Machine-learning estimates, not calculations

Q: What does estimated r²SCAN+rVV10 give for BaO(100) covered by LaPt2(111) (remark: this method failed a lab check: work of separation)?
A: The work of separation (WoS) is 1.01 J/m^2.

Task: estimate the estimated r²SCAN+rVV10 result for Tl(0001)/WC-terminated W2C(110) (remark: this method has passed no lab check, and failed one on pairs that react).
Answer: interfacial cleavage energy 1.73 J/m^2

Q: What does estimated r²SCAN+rVV10 give for CuAlS2(101) covered by Cu(111) (remark: this method failed a lab check: work of separation)?
A: The work of separation (WoS) is 1.23 J/m^2.

Task: estimate the estimated r²SCAN+rVV10 result for BeAl2O4(010) covered by TiTc(110) (remark: this method failed a lab check: work of separation).
Answer: work of separation (WoS) 1.86 J/m^2

Q: What does estimated r²SCAN+rVV10 give for P6322 BaAl2O4(0001) on P63/mmc AgCoO2(0001)?
A: The work of separation (WoS) is 1.27 J/m^2.

Q: What does estimated r²SCAN+rVV10 give for SrS2(112) covered by Co2MnGa(100) (remark: this method failed a lab check: work of separation)?
A: The work of separation (WoS) is 2.09 J/m^2.

Task: estimate the estimated r²SCAN+rVV10 result for Au(111)/α-silicon nitride-type Si3N4(10−10) (remark: this method failed its lab check).
Answer: interfacial cleavage energy 1.57 J/m^2

Task: estimate the estimated r²SCAN+rVV10 result for AgGaS2(101) covered by Pt(100) (remark: this method failed a lab check: work of separation).
Answer: work of separation (WoS) 2.14 J/m^2

Task: estimate the estimated r²SCAN+rVV10 result for Bi2Ir2O7(111) covered by V3Sn(111).
Answer: work of separation (WoS) 4.17 J/m^2

Q: What does estimated r²SCAN+rVV10 give for RbYS2(10-14) covered by Ti(10-10) (remark: this method failed a lab check: work of separation)?
A: The work of separation (WoS) is 1.56 J/m^2.

Q: What does estimated r²SCAN+rVV10 give for BaTe3(001) covered by Y3Ge5(011) (remark: this method failed a lab check: work of separation)?
A: The work of separation (WoS) is 0.93 J/m^2.

Q: What does estimated r²SCAN+rVV10 give for CaIn2P2(10-10) covered by MnSb(10-10) (remark: this method failed a lab check: work of separation)?
A: The work of separation (WoS) is 0.85 J/m^2.

Task: estimate the estimated r²SCAN+rVV10 result for NbPd3(101) covered by Ni2B(211).
Answer: work of separation (WoS) 4.64 J/m^2

Task: estimate the estimated r²SCAN+rVV10 result for GaSb(110) covered by Cs2O(0001).
Answer: work of separation (WoS) 0.28 J/m^2

Q: What does estimated r²SCAN+rVV10 give for monoclinic MoO2(10-1) covered by hexagonal La(0001)?
A: The work of separation (WoS) is 3.15 J/m^2.

Q: What does estimated r²SCAN+rVV10 give for TlBr(110) covered by V5Si3(100) (remark: this method failed a lab check: work of separation)?
A: The work of separation (WoS) is 1.56 J/m^2.

Task: estimate the estimated r²SCAN+rVV10 result for R-3m NaTlO2(10-14) on P41212 SiO2(100).
Answer: work of separation (WoS) 2.04 J/m^2

Task: estimate the estimated r²SCAN+rVV10 result for Cd(0001)/PbO(001) (remark: this method failed a lab check: a work of adhesion's change between two substrates).
Answer: interfacial cleavage energy 0.42 J/m^2

Q: What does estimated r²SCAN+rVV10 give for Na2PtO2(011) covered by Al2Ge2O7(110)?
A: The work of separation (WoS) is 1.69 J/m^2.

Task: estimate the estimated r²SCAN+rVV10 result for TiRe(100) covered by Cr2AlC(0001).
Answer: work of separation (WoS) 5.72 J/m^2

Q: What does estimated r²SCAN+rVV10 give for Th3Sb4(110) covered by CoGe2(201) (remark: this method failed a lab check: work of separation)?
A: The work of separation (WoS) is 1.59 J/m^2.

Task: estimate the estimated r²SCAN+rVV10 result for BaTe2(101) covered by Y4C5(100) (remark: this method failed a lab check: work of separation).
Answer: work of separation (WoS) 1.61 J/m^2

Task: estimate the estimated r²SCAN+rVV10 result for AgMg(110)/tungsten carbide-type TaN(10−10) (remark: this method has passed no lab check, and failed one on pairs that react).
Answer: interfacial cleavage energy 1.68 J/m^2

Task: estimate the estimated r²SCAN+rVV10 result for CoO(100) covered by cubic TaN(100) (remark: this method failed a lab check: work of separation).
Answer: work of separation (WoS) 2.27 J/m^2

Task: estimate the estimated r²SCAN+rVV10 result for ZnTe(111)B covered by PdCu3(111) (remark: this method failed a lab check: work of separation).
Answer: work of separation (WoS) 1.12 J/m^2

Task: estimate the estimated r²SCAN+rVV10 result for P-31c Ti3O(0001) on Ccce AuSn4(001).
Answer: work of separation (WoS) 2.81 J/m^2

Q: What does estimated r²SCAN+rVV10 give for MgSiAs2(100) covered by TiB2(0001) (remark: this method failed a lab check: work of separation)?
A: The work of separation (WoS) is 3.72 J/m^2.

Task: estimate the estimated r²SCAN+rVV10 result for I4/mcm Co2B(110) on Pm-3m CuAu3(110).
Answer: work of separation (WoS) 3.23 J/m^2

Task: estimate the estimated r²SCAN+rVV10 result for P-3m1 TiSe2(0001) on P42/mnm MgH2(101) (remark: this method failed a lab check: work of separation).
Answer: work of separation (WoS) 0.28 J/m^2

Q: What does estimated r²SCAN+rVV10 give for SiC2N4(110) covered by Nb5B6(010) (remark: this method failed a lab check: work of separation)?
A: The work of separation (WoS) is 2.07 J/m^2.

Q: What does estimated r²SCAN+rVV10 give for Cmcm ScGe(001) on Fm-3m KI(100) (remark: this method failed a lab check: work of separation)?
A: The work of separation (WoS) is 0.49 J/m^2.

Task: estimate the estimated r²SCAN+rVV10 result for Lu2Sn2O7(110) covered by BeSe(110).
Answer: work of separation (WoS) 1.19 J/m^2